Estimated by a model fitted to DFT

ScRh3(111) [Pm-3m]/V2AlC(0001) [P63/mmc] junction by estimated r²SCAN+rVV10 → work of separation 5.7 J/m2
Im-3m Mo(100) on Pm-3m Pd3Sn(110) by estimated r²SCAN+rVV10 → work of separation 4.23 J/m2